Properties predicted by machine learning for known or invented materials

crystal, space group, case, theory, remark, result
eitelite Na₂MgC₂O₆, -, -, ML-DFT-r2SCAN, without LO-TO splitting, highest zone-center phonon frequency 1445 cm-1
Au₄K₃Te₄, P6₃/mmc, "neutral K-site vacancy, μ_K at the K-rich limit", ML-DFT-r2SCAN, -, formation energy 2.9 eV
Al₂BeGeN₄, Pmn2₁, "neutral N-site vacancy, μ_N at the N-rich limit", ML-DFT-r2SCAN, -, formation energy 4.9 eV
Ba₃Ni gate electrode on a-SiO₂, -, -, ML-DFT-r2SCAN, a learned potential made the glass, unrelaxed work of separation 2.5 J/m²
BiBa₃N₄, Immm, -, ML-DFT-r2SCAN, -, formation energy -0.6 eV/atom
Ba(110) on SrO(001) (rock salt structure), -, -, ML-r2SCAN+rVV10 with HSE06 band edges, -, electron barrier 0.8 eV
PdCoSb₂, Imm2, -, ML-DFT-PBEsol, -, phonon-limited resistivity at 300 K 23 μΩ cm
ZnS₂O₇, P1, -, ML-DFT-r2SCAN, -, shear modulus 22 GPa